Approximate values from a learned model for materials that may not exist (not first-principles results):

1. As₂Mg₂MnRh₃Y₂ in No. 65: ML-r²SCAN predicted bandgap energy 0.00 eV
2. ZrTi2O6 in Pnma: ML-r2SCAN+U predicted bandgap energy 3.41 eV
3. Fe2AuB in R-3m: ML-r²SCAN predicted bandgap energy 0.00 eV
4. Pd₂SeTe₂V in No. 11: ML-r2SCAN+rVV10 predicted bandgap energy 0.00 eV
5. Cr₂MoSi₆ in No. 21: ML-r²SCAN predicted bandgap energy 0.40 eV
6. Ba₄Hg₃V in No. 123: ML-r²SCAN predicted bandgap energy 0.00 eV
7. As₂LaSnTa₃W₄ in No. 12: ML-r2SCAN+rVV10 predicted bandgap energy 0.00 eV
8. Cu₈Sc₃Zn in No. 160: ML-PBEsol predicted bandgap energy 0.00 eV
9. GeI₂Sr₂ in No. 12: ML-r²SCAN predicted bandgap energy 0.24 eV
10. Ca₅Mg₄Y in No. 47: ML-r²SCAN predicted bandgap energy 0.00 eV
11. In₂O₁₆Sc₂Si₅ in No. 12: ML-r²SCAN predicted bandgap energy 4.59 eV
12. B₁₅H₁₀N₂OS in No. 2: ML-r2SCAN+rVV10 predicted bandgap energy 2.90 eV
13. Ce2Si7 in Cmmm: ML-r²SCAN predicted bandgap energy 0.00 eV
14. CFHf₂ in No. 160: ML-r²SCAN predicted bandgap energy 0.00 eV
15. Mg₂Rh₂Sm in No. 129: ML-r²SCAN (remark: 4f levels left out) predicted bandgap energy 0.00 eV
16. AgBBeMgS₄ in No. 2: ML-r2SCAN+rVV10 predicted bandgap energy 2.97 eV
17. Sr2Ge7O16 in R-3: ML-r²SCAN predicted bandgap energy 3.84 eV
18. Zr4InGeN2 in P-6m2: ML-r²SCAN predicted bandgap energy 0.00 eV
19. As₃PSn₂Zn₂ in No. 9: ML-r2SCAN+rVV10 predicted bandgap energy 0.56 eV
20. BNaO₈S₂ in No. 13: ML-r²SCAN predicted bandgap energy 7.06 eV
21. GaLu₂N₃ in No. 44: ML-r2SCAN+rVV10 predicted bandgap energy 0.67 eV
22. Cr₂LiPb₃S₈Ta₂ in No. 65: ML-r²SCAN predicted bandgap energy 0.00 eV
23. BPd₃Zn in No. 9: ML-r²SCAN predicted bandgap energy 0.00 eV
24. Al₃C₃Mo₄Ti₂ in No. 15: ML-r²SCAN predicted bandgap energy 0.00 eV